Approximate values: calculated results with some random noise added.

This section concerns the junction between Ag0.5K0.5TaO3 and SrSnO3, (001) orientation, at the in-plane lattice constant of SrSnO3 (remark: this method failed a lab check: barrier for electrons), whose conduction band step from K0.5Ag0.5TaO3 to SrSnO3 in approximate dielectric-dependent hybrid+SOC is -0.1 eV.
With approximate dielectric-dependent hybrid+SOC, the conduction band step from LaScO3 to PbZrO3 for the junction between LaScO3 and PbZrO3, (001) orientation, at the in-plane lattice constant of BaSnO3 (remark: this method failed a lab check: barrier for electrons) is about -2.2 eV.
The approximate HSE06+SOC result for the conduction band step from MgS to Hg0.25Mg0.75S of MgS/Hg0.25Mg0.75S on GaAs(001) is about -1.12 eV.
Going by approximate HSE06+SOC, the conduction band step from Al0.9375Ga0.0625As to AlAs0.625P0.375 for Al0.9375Ga0.0625As/AlAs0.625P0.375 on Al0.9375Ga0.0625As(001) should be about -0.18 eV.
Going by approximate HSE06+SOC, the conduction band step from Al0.5Ga0.5As to In0.125Al0.6875Ga0.1875As0.375P0.625 for the junction between Ga0.5Al0.5As and In0.125Al0.6875Ga0.1875As0.375P0.625, (110) orientation, at the in-plane lattice constant of Al0.5Ga0.5As should be -0.3 eV.
For the junction between AlP and In0.0625Al0.0625Ga0.875P, (001) orientation, at the in-plane lattice constant of GaP, the approximate HSE06+SOC conduction band step from AlP to In0.0625Al0.0625Ga0.875P is about 0.8 eV.
Property: conduction band step from LaScO3 to KTa0.25Sb0.75O3; system: the junction between LaScO3 and KSb0.75Ta0.25O3, (001) orientation, at the in-plane lattice constant of KSbO3 (remark: this method failed a lab check: barrier for electrons); approximate dielectric-dependent hybrid+SOC value: -3.80 eV.
If you need the conduction band step from Zn0.9375Mg0.0625Se to Ge for the junction between Mg0.0625Zn0.9375Se and Ge, (110) orientation, at the in-plane lattice constant of Ge (remark: this method failed a lab check: barrier for electrons), approximate HSE06+SOC gives 0.1 eV.
In the approximate HSE06+SOC description of the junction between Ga0.1875Al0.8125As and AlSb0.125P0.875, (001) orientation, at the in-plane lattice constant of AlAs, the conduction band step from Al0.8125Ga0.1875As to AlP0.875Sb0.125 is about -0.41 eV.
With approximate dielectric-dependent hybrid+SOC, the conduction band step from KTaO3 to AgTa0.25Sb0.75O3 for KTaO3/AgTa0.25Sb0.75O3 on SrTiO3(001) (remark: this method failed a lab check: barrier for electrons) is -0.9 eV.
Here the conduction band step from Hg0.0625Cd0.9375S0.75Te0.25 to Hg0.6875Mg0.3125Se0.8125Te0.1875 for the junction between Hg0.0625Cd0.9375S0.75Te0.25 and Hg0.6875Mg0.3125Se0.8125Te0.1875, (001) orientation, at the in-plane lattice constant of GaSb is given by approximate HSE06+SOC as -0.72 eV.
Within approximate HSE06+SOC, the conduction band step from InP to In0.875Al0.125As0.375P0.625 for the junction between InP and In0.875Al0.125As0.375P0.625, (001) orientation, at the in-plane lattice constant of InP comes to about 0.0 eV.
